Crystal & Space group & Case & Method & Remark & Result \\
\hline
Ag3 Al1 S6 Sm2 & P-1 & - & ML-r²SCAN, quasi-harmonic to first order & - & r²SCAN orientation-averaged coefficient of linear thermal expansion at 300 K 13.9 ppm/K \\
Sr8InRh7F40 & R-3 & (01-12) surface & ML-r2SCAN meta-GGA & - & surface formation energy 0.59 J/m2 \\
Co6 Ni4 Sb11 Se9 & Cmm2 & - & ML-r²SCAN+rVV10 & - & K0 105 GPa \\
La3GaO6 & Cmc21 & Te on O's site & ML-HSE06 hybrid DFT & further charges may be stable & charge-state transition level (0/-1) referenced to the VBM 4.45 eV \\
B14Co72P14 glass & - & - & ML-r2SCAN meta-GGA & a learned potential made the glass & energy of formation -0.08 eV/atom \\
Rh & - & dilute Sn impurity & ML-r2SCAN meta-GGA & - & impurity solution energy relative to its pure element -0.70 eV \\
Ni2 O7 Y2 & Fd-3m & - & ML-r²SCAN+U & - & effective hole mass 2.42 m₀ \\
Cs1 Si1 Te2 & P42/nmc & antisite Te on the Cs sublattice & ML-r²SCAN with HSE06 band edges & further charges may be stable & charge-state transition level (0/-1) referenced to the VBM 1.02 eV \\
As1 Be1 Ca1 Mn1 P1 & C2/m & - & ML-GW (G0W0 from r²SCAN) & - & estimated bandgap 1.13 eV \\
Mn2Cu3MoO4 & C2/c & - & ML-r2SCAN meta-GGA & - & mean linear CTE at 300 K 7.5 ppm/K \\
NbPtSi on Si(001) & - & - & ML-r²SCAN with HSE06 band edges & this method failed a lab check & n-type barrier height 0.60 eV \\
As4 Ba1 Ca2 Cd2 Mg1 & P-1 & - & ML-r2SCAN meta-GGA & - & formation energy -1.02 eV/atom \\
O7 Sb1 Sm3 & Cmcm & oxygen–antimony anti-site defect pair, charge: 0 & ML-r2SCAN meta-GGA & - & total energy change on exchanging the positions of two nearby atoms 9.52 eV \\
Hg2 Li2 O6 Os1 & P-1 & - & ML-HSE06 hybrid DFT & - & estimated bandgap 1.77 eV \\
Cu1 Sc1 Y1 & P-62m & - & ML-PBEsol with spin–orbit coupling & - & electrical resistivity at 300 K 112 μΩ-cm \\
K1 Nb1 O9 Ti3 & Pmn21 & neutral K vacancy, K-rich limit & ML-r2SCAN meta-GGA & - & formation enthalpy 5.18 eV \\
La5 S1 Se3 & P63/mcm & - & ML-r2SCAN meta-GGA & - & formation energy -1.96 eV/atom \\
C11H15N5O3 & P4/nmm & - & ML-r²SCAN+rVV10 & - & effective hole mass 7.1 m₀ \\
I4/mmm BaO2(001) on I-42d CuAlS2(110) & - & - & ML-r²SCAN+rVV10 with HSE06 band edges & - & valence band lineup (film measured from the substrate) -0.88 eV \\
K1 N5 Nb3(043) surface & Cmcm & - & ML-r2SCAN meta-GGA & - & surface formation energy 0.83 J/m2 \\
As2 Rh2 Sr1 & R-3m & - & ML-r2SCAN meta-GGA & - & shear modulus 34.7 GPa \\
Ir3 Pd1 Y4 & P4/mmm & - & ML-r2SCAN meta-GGA & - & estimated bandgap 0.00 eV \\
PbTiO3/Sr0.5Pb0.5TiO3 interface grown on KNbO3(001) & - & - & an ML model of a dielectric-dependent hybrid with spin–orbit coupling & this method failed a lab check & conduction band lineup (second layer measured from the first layer) 0.11 eV \\
C14H10O5(1-10) surface & P-1 & - & ML-r2SCAN meta-GGA & - & surface formation energy 0.11 J/m2 \\
amorphous Ga0.58Si0.42O1.71 & - & - & ML-r²SCAN+rVV10 & a learned potential made the glass & mass per unit volume 3.66 g/cm^3 \\
As11Fe64Ga25 glass & - & - & ML-r²SCAN with HSE06's shift & a learned potential made the glass; this method failed a lab check & estimated Tauc optical gap 2.68 eV \\
P & Cmce & dilute Si impurity & ML-r²SCAN+rVV10 & - & impurity solution energy relative to its pure element 0.72 eV \\
CaMoO4(001) (scheelite structure)/Ir(001) interface & - & - & ML-r²SCAN+rVV10 with HSE06 band edges & - & n-type barrier height 1.10 eV \\
Au3Ga3Te4S2 & C2 & Ni on Ga's site & ML-r²SCAN+rVV10 with HSE06 band edges & further charges may be stable & charge-state transition level (0/-1) referenced to the VBM 0.31 eV \\
Bi1 Ca1 Fe2 & Cmcm & - & ML-r2SCAN meta-GGA & - & formation energy -0.13 eV/atom \\
Ga & I41/amd & dilute Ni impurity & ML-r2SCAN meta-GGA & - & impurity solution energy relative to its pure element -0.22 eV \\
Bi1 Nb3 Pd2(0001) surface & P-3m1 & - & ML-r2SCAN meta-GGA & - & r²SCAN ΔE_ads(O) 1.05 eV \\